Estimated by a model fitted to DFT

Crystal & Theory & Remark & Ideal work of separation [J m⁻²] \\
\hline
Ce(001)/Li2O(110) interface & ML-r2SCAN+rVV10 & this method failed a lab check: a work of adhesion's change between two substrates & 1.16 \\
Pm-3m TiTc(110) covered by P42/mnm CoGa3(100) & ML-r2SCAN+rVV10 & - & 3.7 \\
I41/amd Sn(100) covered by Fm-3m Au(110) & ML-r2SCAN+rVV10 & - & 1.85 \\
P63mc CdSe(0001)B on P-3c1 Mg4Ta2O9(0001) & ML-r2SCAN+rVV10 & - & 0.74 \\
P4mm BaTiO3(210) covered by Pnma BiCuS2(001) & ML-r2SCAN+rVV10 & - & 0.71 \\
Fm-3m Rb2S(111) covered by P21/c La2SiO5(010) & ML-r2SCAN+rVV10 & - & 0.66 \\
Fm-3m Ag(111) covered by Pm-3m Ni3Si(111) & ML-r2SCAN+rVV10 & - & 2.73 \\
I4/mmm In(110) covered by I41/amd Zr9S2(001) & ML-r2SCAN+rVV10 & - & 2.82 \\
R-3m MoB2(01-12) covered by Pm-3m MgAu(100) & ML-r2SCAN+rVV10 & - & 2.59 \\
Pm-3m ZrIr3(100) covered by Pm-3m PrMg(100) & ML-r2SCAN+rVV10 & - & 4.52 \\
Pca21 CoAsS(100) covered by Pnma SrNbO3(010) & ML-r2SCAN+rVV10 & this method failed a lab check: work of separation & 2.05 \\
Pnma SrY2O4(100) covered by P63mc CdS(10-10) & ML-r2SCAN+rVV10 & - & 0.65 \\
I-42d CuInS2(110) covered by Im-3m Li(110) & ML-r2SCAN+rVV10 & this method failed a lab check: work of separation & 1.69 \\
P-6m2 NbN(10-10) covered by Pnma IrGe(001) & ML-r2SCAN+rVV10 & - & 1.86 \\
P-3m1 MgI2(0001) on Pnma LaGaO3(110) & ML-r2SCAN+rVV10 & - & 0.27 \\
R-3m CuCrO2(1-102) covered by Fm-3m InTe(100) & ML-r2SCAN+rVV10 & this method failed a lab check: work of separation & 0.66 \\
P213 RhSi(100) covered by Im-3m Nb(100) & ML-r2SCAN+rVV10 & - & 4.13 \\
Zn(0001) on ScPO4(100) (zircon structure) & ML-r2SCAN+rVV10 & this method failed a lab check: a work of adhesion's change between two substrates & 0.46 \\
Cmc21 MoP2(111) on R-3m RbTmS2(10-14) & ML-r2SCAN+rVV10 & this method failed a lab check: work of separation & 0.91 \\
Fm-3m Ag(110) covered by I4/mmm SrGa4(101) & ML-r2SCAN+rVV10 & - & 1.87 \\
Fm-3m SrSe(100) covered by F-43m GaN(110) & ML-r2SCAN+rVV10 & - & 0.65 \\
P-3m1 Mg3Sb2(10-11) covered by Fm-3m LaS(100) & ML-r2SCAN+rVV10 & this method failed a lab check: work of separation & 0.89 \\
P63/mmc Pm(0001) covered by I41/amd Sn(110) & ML-r2SCAN+rVV10 & - & 2.4 \\
Pmmn Cu3Sn(100) on Cmcm CaSO4(100) & ML-r2SCAN+rVV10 & this method failed a lab check: work of separation & 0.29 \\
Pmc21 AlGaN2(100) [wurtzite (11-20)] covered by Pm-3m Ba3SnO(110) & ML-r2SCAN+rVV10 & this method failed a lab check: work of separation & 1.07 \\
P4/mmm MnAl(001) covered by Fm-3m HfN(100) & ML-r2SCAN+rVV10 & - & 2.81 \\
I4/mcm Hf2Si(101) covered by I4/mmm TiH2(101) & ML-r2SCAN+rVV10 & - & 2.38 \\
Y(0001)/Ti-terminated PbTiO3(100) interface & ML-r2SCAN+rVV10 & this method failed a lab check: a work of adhesion's change between two substrates & 2.92 \\
P6222 TaGe2(0001) covered by Fm-3m AcH2(110) & ML-r2SCAN+rVV10 & - & 1.85 \\
Cmcm ScGe2(010) on Fm-3m LiBr(110) & ML-r2SCAN+rVV10 & this method failed a lab check: work of separation & 0.63 \\
R-3m BaSiF6(11-20) covered by Pm-3m NiAl(110) & ML-r2SCAN+rVV10 & this method failed a lab check: work of separation & 0.32 \\
Pm-3m LaPb3(110) covered by Pm-3m LaPd3(110) & ML-r2SCAN+rVV10 & - & 2.31 \\